A fitted model's guesses for possibly hypothetical materials:

## anti-PbCl2-type Cs$_{2}$S(100) with a cubic CaS(100) overlayer
ML-r²SCAN+rVV10 results
remark: this method failed a lab check
W$_{sep}$: 0.19 J/m²

## ErS on diamond(001)
ML-r²SCAN with HSE06 band edges results
remark: this method failed a lab check; 4f levels left out
Schottky barrier to the conduction band: 4.58 eV

## orthorhombic Ti$_{3}$Sn$_{7}$O$_{20}$ in Cmmm, Ti-site Al (Al$_\text{Ti}$), in the growth that favours it most
ML-r²SCAN with HSE06 band edges results
remark: further charges may be stable
energy of defect formation with the Fermi level at the gap centre: 0.51 eV

## C11H11N3O7 in P21/c
ML-r2SCAN results
m$_{h}$*: 12.0 mₑ

## amorphous SiO$_{2}$/HfO$_{2}$ interface modified by an oxide layer of 75 at.% Dy and 25 at.% Bi on a cation basis
ML-r2SCAN results
remark: a learned potential made the glass; this method failed a lab check; the HfO2 is largely crystalline
V$_{th}$ shift: -0.522 V

## amorphous Ge20Se39S41
ML-r²SCAN+rVV10 results
remark: a learned potential made the glass
mass density: 3.30 g/cm³

## tetragonal AuAl$_{3}$P$_{2}$Se$_{2}$ in P$\bar{4}$m2, Se vacancy (V$_\text{Se}$)
ML-r²SCAN with HSE06 band edges results
remark: further charges may be stable
acceptor level (0/1−) above E$_{v}$: 0.95 eV

## cubic Ba$_{3}$Yb$_{3}$In$_{2}$O in Fm$\bar{3}$m, migration of the Yb vacancy, path: the easiest
ML-r²SCAN on a learned potential's paths results
activation energy for migration: 1.18 eV

## rhombohedral Mg$_{7}$C$_{2}$N$_{2}$ in R3m
ML-HSE06 results
estimated electronic band gap: 1.35 eV

## tetragonal ordered MgTe$_{0.5}$S$_{0.5}$ in I$\bar{4}$2d, (001) surface
ML-r2SCAN results
γ$_{surf}$: 0.64 J/m²

## Sn(100)/Sb$_{2}$O$_{3}$(100) interface
ML-r²SCAN+rVV10 with HSE06 band edges results
Schottky barrier to the conduction band: 1.25 eV

## C5H5CoN2S2 in P21/c
ML-r2SCAN results
m$_{e}$*: 8.1 mₑ